Estimated by a model fitted to DFT

surrogate r2SCAN+rVV10 run on Fm-3m PrH2(111) on P4mm BaTiO3(100) (remark: this method failed a lab check: work of separation) finished: work of separation = 1.58 J/m²
surrogate r2SCAN+rVV10 run on I41/amd Sn(110) on R-3m Bi(01-12) finished: work of separation = 0.8 J/m²
surrogate r2SCAN+rVV10 run on cubic ZrN(100)/hexagonal Zr(10-10) interface finished: work of separation = 2.78 J/m²
surrogate r2SCAN+rVV10 run on monoclinic TaAs2(20-1)/hexagonal TiSe(10-10) interface finished: work of separation = 1.5 J/m²
surrogate r2SCAN+rVV10 run on tetragonal Nb5Ge3(101)/B2 NdZn(110) interface finished: work of separation = 2.79 J/m²
surrogate r2SCAN+rVV10 run on monoclinic TiO(20-1)/tetragonal TiAl3(001) interface finished: work of separation = 2.45 J/m²
surrogate r2SCAN+rVV10 run on cubic Laves phase LuIr2(100)/hexagonal Nb2AlC(0001) interface finished: work of separation = 5 J/m²
surrogate r2SCAN+rVV10 run on cubic AuZn(100)/cubic HfRu(110) interface finished: work of separation = 3.44 J/m²
surrogate r2SCAN+rVV10 run on body-centered cubic Nb(110)/cubic Rb2Te(110) interface (remark: this method failed a lab check: work of separation) finished: work of separation = 0.81 J/m²
surrogate r2SCAN+rVV10 run on rhombohedral LaAlO3(10-14)/monoclinic Cu2SnS3(010) interface finished: work of separation = 1.18 J/m²
surrogate r2SCAN+rVV10 run on Ca(111) on TiSi2(111) (C49 structure) (remark: this method has passed no lab check, and failed one on pairs that react) finished: work of separation = 2.25 J/m²
surrogate r2SCAN+rVV10 run on cubic Ca(111)/orthorhombic Cs2S3(110) interface (remark: this method failed a lab check: work of separation) finished: work of separation = 1.22 J/m²
surrogate r2SCAN+rVV10 run on P63/mmc Zn(0001) on Pm-3n Nb3Pt(111) finished: work of separation = 3.31 J/m²
surrogate r2SCAN+rVV10 run on cubic TaN(100)/trigonal Ag2F(01-11) interface finished: work of separation = 2.33 J/m²
surrogate r2SCAN+rVV10 run on cubic InAs(110)/tetragonal GeO2(110) interface finished: work of separation = 0.9 J/m²
surrogate r2SCAN+rVV10 run on cubic TmAu(110)/cubic FeNi3(111) interface finished: work of separation = 3.31 J/m²
surrogate r2SCAN+rVV10 run on Al(111) coating on rock salt-structured LiCl(001) (remark: this method failed a lab check: a work of adhesion's change between two substrates) finished: work of separation = 0.25 J/m²
surrogate r2SCAN+rVV10 run on B2 HoHg(110)/rutile-type RuO2(110) interface finished: work of separation = 4.03 J/m²
surrogate r2SCAN+rVV10 run on hexagonal MoTe2(0001)/rhombohedral Sb2Te2Se(0001) interface finished: work of separation = 0.26 J/m²
surrogate r2SCAN+rVV10 run on cubic Si(100)/cubic CsCl(100) interface finished: work of separation = 0.59 J/m²
surrogate r2SCAN+rVV10 run on tetragonal SnF4(001)/rhombohedral RbLuS2(0001) interface finished: work of separation = 0.41 J/m²
surrogate r2SCAN+rVV10 run on P6/mmm NbB2(10-11) on Fd-3m Si(110) (remark: this method failed a lab check: work of separation) finished: work of separation = 2.4 J/m²
surrogate r2SCAN+rVV10 run on P21/m ZrTe3(001) on Pnma ZrPtGe(100) finished: work of separation = 2.19 J/m²
surrogate r2SCAN+rVV10 run on Zr(0001) coating on rock salt-structured KCl(110) (remark: this method failed a lab check: a work of adhesion's change between two substrates) finished: work of separation = 0.86 J/m²
surrogate r2SCAN+rVV10 run on tetragonal AgGaS2(110)/tetragonal Ga2Te5(101) interface finished: work of separation = 0.83 J/m²
surrogate r2SCAN+rVV10 run on cubic GaP(110)/orthorhombic Y3TaO7(100) interface finished: work of separation = 0.91 J/m²
surrogate r2SCAN+rVV10 run on Rh(001) on HfSi2(111) (C49 structure) (remark: this method has passed no lab check, and failed one on pairs that react) finished: work of separation = 5.12 J/m²
surrogate r2SCAN+rVV10 run on cubic La(100)/rhombohedral MgTiO3(0001) interface (remark: this method failed a lab check: work of separation) finished: work of separation = 1.81 J/m²
surrogate r2SCAN+rVV10 run on cubic Laves phase YRh2(111)/tetragonal Nb3B2(111) interface finished: work of separation = 3.93 J/m²
surrogate r2SCAN+rVV10 run on monoclinic Sr2Ru3O10(10-1)/tetragonal Cu2CdSnS4(001) interface (remark: this method failed a lab check: work of separation) finished: work of separation = 0.79 J/m²
surrogate r2SCAN+rVV10 run on tetragonal FePd(001)/tetragonal FePt(001) interface finished: work of separation = 6.07 J/m²
surrogate r2SCAN+rVV10 run on cubic LaPb3(110)/face-centered cubic Al(111) interface finished: work of separation = 1.32 J/m²